# Approximate values from a learned model for possibly hypothetical materials (not calculations)

We ran ML-r2SCANh on triclinic As18 Be8 Sn7 Zn1 Zr1 [P1, No. 1] and found that its predicted band gap is 0.98 eV.

We ran ML-r2SCAN on Rb2Ba2S [P63/mmc] and found that its predicted band gap is 0.00 eV.